Surrogate-model predictions

Within ML-predicted HSE06, As on Hf's site next to Ca on Hf's site in monoclinic HfO2 (space group P21/c) is found to have a pairing energy for As_Hf′ + Ca_Hf′′ -> (As_Hf-Ca_Hf)′′′ (energy released on pairing) of -0.07 eV.